Surrogate-model predictions

cubic YPd3(100) on tetragonal Ti5Te4(100) by ML-estimated r²SCAN+rVV10 => W_sep 1.63 J/m^2
P4/mmm CoPt(101) on P213 RhSi(110) by ML-estimated r²SCAN+rVV10 => W_sep 3.47 J/m^2
tetragonal Ti5Te4(110) on tetragonal Nb3Si2(111) by ML-estimated r²SCAN+rVV10 => W_sep 1.99 J/m^2
I41/amd TiO2(112) on R-3c LaAlO3(01-12) by ML-estimated r²SCAN+rVV10 => W_sep 1.96 J/m^2
P42/mnm MoO2(100) on P4/mmm MnPt(001) by ML-estimated r²SCAN+rVV10 => W_sep 2.33 J/m^2
Ga(010)/TiN(110) stack by ML-estimated r²SCAN+rVV10 (remark: this method has passed no lab check, and failed one on pairs that react) => W_sep 2.27 J/m^2
hexagonal Dy(10-10) on orthorhombic Co2Si(101) by ML-estimated r²SCAN+rVV10 => W_sep 3.89 J/m^2
orthorhombic ZrPtGe(100) on cubic SrTiO3(100) by ML-estimated r²SCAN+rVV10 (remark: this method failed a lab check: work of separation) => W_sep 3.25 J/m^2
Pnma SrZrO3(001) on I-42d CuGaTe2(110) by ML-estimated r²SCAN+rVV10 => W_sep 0.81 J/m^2
cubic CaSe(100) on stannite Cu2CdSnTe4(001) by ML-estimated r²SCAN+rVV10 => W_sep 0.61 J/m^2
I4/mmm In(110) on Fddd Ag2SeO4(011) by ML-estimated r²SCAN+rVV10 (remark: this method failed a lab check: work of separation) => W_sep 1.1 J/m^2
face-centered cubic Ag(110) on hexagonal Zr5Ge3(10-10) by ML-estimated r²SCAN+rVV10 => W_sep 2.69 J/m^2
tetragonal SrGa4(112) on monoclinic Cu2GeS3(010) by ML-estimated r²SCAN+rVV10 (remark: this method failed a lab check: work of separation) => W_sep 1.06 J/m^2
orthorhombic Ag3Sn(100) on cubic Cs2GeF6(111) by ML-estimated r²SCAN+rVV10 (remark: this method failed a lab check: work of separation) => W_sep 0.26 J/m^2
hexagonal Hf(10-11) on trigonal BaMg2Sb2(0001) by ML-estimated r²SCAN+rVV10 (remark: this method failed a lab check: work of separation) => W_sep 1.72 J/m^2
Pnma PtGe(101) on R-3c InF3(10-11) by ML-estimated r²SCAN+rVV10 (remark: this method failed a lab check: work of separation) => W_sep 0.67 J/m^2
tetragonal NbP(101) on cubic SrF2(110) by ML-estimated r²SCAN+rVV10 (remark: this method failed a lab check: work of separation) => W_sep 0.56 J/m^2
hcp Os(0001) on hexagonal Sc5Si3(0001) by ML-estimated r²SCAN+rVV10 => W_sep 3.79 J/m^2
cubic LaSb(100) on face-centered cubic Ag(111) by ML-estimated r²SCAN+rVV10 => W_sep 1.26 J/m^2
monoclinic TiO(20-1) on monoclinic Ni3Sn4(001) by ML-estimated r²SCAN+rVV10 => W_sep 2.52 J/m^2
Mg(0001) on PbF2(110) (fluorite structure) by ML-estimated r²SCAN+rVV10 (remark: this method failed a lab check: a work of adhesion's change between two substrates) => W_sep 0.77 J/m^2
P-3m1 SrMg2Bi2(10-11) on Cmc21 Si2N2O(010) by ML-estimated r²SCAN+rVV10 => W_sep 1.56 J/m^2
L10 MnPt(101) on tetragonal BaTiO3(100) by ML-estimated r²SCAN+rVV10 (remark: this method failed a lab check: work of separation) => W_sep 1.59 J/m^2
Pm-3m NdCd(110) on I-42d CuGaSe2(110) by ML-estimated r²SCAN+rVV10 (remark: this method failed a lab check: work of separation) => W_sep 1.82 J/m^2